Estimates, from a fitted model

compound | ML-estimated total thermal conductivity [W/(m K)]
Cd3CuIrO6 3.12
KNdGeTe4 0.68
Ba2FeAgO4 1.87
MgSbAu (F-43m, cubic) 6.2
K2Ni6Se7 4.01
InP0.15Sb0.85 4.16
Mg5Ga2Sb6 2.59
Fe3Ga2Se6 3.77
Zn0.1Mg0.9F2 9.4
CaP5.85As0.15 (Cmcm) 3.72
Ba0.96Sr0.04SnO3 7.7
In1.4Ga0.6Te5 0.459
Mg1.6SiNi0.4O4 4.70
K2ZrWO6 5.6
Ca1.004Mg0.982Fe0.011Mn0.0027Nd0.0003C2O6 5.7
Ho3Ni3Sb4 2.21